Approximate values from a learned model for materials that may not exist (not first-principles results):

Calculations on CuAu3(111)/HfO2(010) [Pbca] with ML-r²SCAN+rVV10 with HSE06 band edges (remark: this method failed a lab check) yield an n-type SBH of 2.12 eV.

With ML-r²SCAN+rVV10 with HSE06 band edges, we obtain for CuS2(100)/GaP(110), lattice match 2 (remark: this method failed a lab check) an n-type SBH of 1.47 eV.

Calculations on Fm-3m Al(100) on P-4m2 InGaSb2(100) [zincblende (110)] with ML-r²SCAN+rVV10 with HSE06 band edges (remark: this method failed a lab check) yield an n-type SBH of -0.07 eV.

Calculations on C2/m Nb6C5(021) on Pbcm CaNb2O4(010) with ML-r²SCAN+rVV10 with HSE06 band edges (remark: this method failed a lab check) yield an n-type SBH of 1.93 eV.

Calculations on VTc(100)/tetragonal PbTiO3(100) with ML-r²SCAN+rVV10 with HSE06 band edges (remark: this method failed a lab check) yield an n-type SBH of 0.39 eV.

Calculations on Nd(0001)/SrIn2P2(0001) with ML-r²SCAN+rVV10 with HSE06 band edges (remark: this method failed a lab check; 4f levels left out) yield an n-type SBH of 0.77 eV.

Calculations on Al(100)/Na2S(111) with ML-r²SCAN+rVV10 with HSE06 band edges (remark: this method failed a lab check) yield an n-type SBH of 1.76 eV.

Calculations on P63/mmc V2GaC(0001) on P63/mmc Al5C3N(0001) with ML-r²SCAN+rVV10 with HSE06 band edges (remark: this method failed a lab check) yield an n-type SBH of 0.32 eV.

With ML-r²SCAN+rVV10 with HSE06 band edges, we obtain for Fe(100)/Zn3P2(001) (remark: this method failed a lab check) an n-type SBH of 0.82 eV.

With ML-r²SCAN+rVV10 with HSE06 band edges, we obtain for I4/mmm TiAl3(001) on P-3m1 Mg3Sb2(0001) (remark: this method failed a lab check) an n-type SBH of -0.11 eV.

Calculations on SrRuO3(010)/Rb2PtC2(10-10) with ML-r²SCAN+rVV10 with HSE06 band edges (remark: this method failed a lab check) yield an n-type SBH of 0.80 eV.

With ML-r²SCAN+rVV10 with HSE06 band edges, we obtain for Mo2C(010)/PbClF(001) (remark: this method failed a lab check) an n-type SBH of 0.87 eV.

Calculations on Ni3Sn4(001)/Al5C3N(0001) with ML-r²SCAN+rVV10 with HSE06 band edges (remark: this method failed a lab check) yield an n-type SBH of 0.79 eV.

With ML-r²SCAN+rVV10 with HSE06 band edges, we obtain for YB12(111)/Sr2Nb2O7(010) (remark: this method failed a lab check) an n-type SBH of 0.08 eV.

With ML-r²SCAN+rVV10 with HSE06 band edges, we obtain for MnIr(110)/Sc2O2S(0001) (remark: this method failed a lab check) an n-type SBH of 1.28 eV.

Calculations on P-6m2 WN(10-10) on Fm-3m LaP(100) with ML-r²SCAN+rVV10 with HSE06 band edges (remark: this method failed a lab check) yield an n-type SBH of -0.23 eV.

With ML-r²SCAN+rVV10 with HSE06 band edges, we obtain for V3Sn(100)/LaSF(001) (remark: this method failed a lab check) an n-type SBH of -0.16 eV.

With ML-r²SCAN+rVV10 with HSE06 band edges, we obtain for Ho(10-11)/Mg2SiO4(010) (remark: this method failed a lab check; 4f levels left out) an n-type SBH of 1.51 eV.

With ML-r²SCAN+rVV10 with HSE06 band edges, we obtain for Cr2AlC(0001)/tetragonal HfO2(101) (remark: this method failed a lab check) an n-type SBH of 2.03 eV.

With ML-r²SCAN+rVV10 with HSE06 band edges, we obtain for Fe2B(101)/Li3Sb(100) (remark: this method failed a lab check) an n-type SBH of 0.68 eV.

Calculations on Pm-3m Ti3InN(100) on P63/mmc InSe(0001) with ML-r²SCAN+rVV10 with HSE06 band edges (remark: this method failed a lab check) yield an n-type SBH of 0.56 eV.

With ML-r²SCAN+rVV10 with HSE06 band edges, we obtain for P6/mmm NdGa2(10-11) on Fm-3m PoO2(111) (remark: this method failed a lab check; 4f levels left out) an n-type SBH of -0.35 eV.

With ML-r²SCAN+rVV10 with HSE06 band edges, we obtain for TiSi(001)/LaCuO2(01-12) (remark: this method failed a lab check) an n-type SBH of 1.26 eV.

With ML-r²SCAN+rVV10 with HSE06 band edges, we obtain for YbSi2(11-20)/SrNb2O6(010) (remark: this method failed a lab check) an n-type SBH of 0.32 eV.

With ML-r²SCAN+rVV10 with HSE06 band edges, we obtain for NdS(100)/Sr2GeSe4(010) (remark: this method failed a lab check; 4f levels left out) an n-type SBH of 0.32 eV.

With ML-r²SCAN+rVV10 with HSE06 band edges, we obtain for Fm-3m Au(111) on I-42d AgGaS2(110) (remark: this method failed a lab check) an n-type SBH of 1.03 eV.

Calculations on Ta2C(01-11)/Ag2ZnSnS4(103) with ML-r²SCAN+rVV10 with HSE06 band edges (remark: this method failed a lab check) yield an n-type SBH of 0.38 eV.

Calculations on TiSi(110)/XeF2(101), lattice match 2 with ML-r²SCAN+rVV10 with HSE06 band edges (remark: this method failed a lab check) yield an n-type SBH of 0.99 eV.

Calculations on In(101)/Na2PtO2(001) with ML-r²SCAN+rVV10 with HSE06 band edges (remark: this method failed a lab check) yield an n-type SBH of 1.62 eV.

With ML-r²SCAN+rVV10 with HSE06 band edges, we obtain for NbAs(103)/cubic LaAlO3(110) (remark: this method failed a lab check) an n-type SBH of 1.24 eV.

Calculations on Mo3Si(111)/hexagonal GaN(10-10) with ML-r²SCAN+rVV10 with HSE06 band edges (remark: this method failed a lab check) yield an n-type SBH of 1.01 eV.

With ML-r²SCAN+rVV10 with HSE06 band edges, we obtain for Ni3Se2(10-11)/BaZrSb2(001) [P4/nmm] (remark: this method failed a lab check) an n-type SBH of 0.35 eV.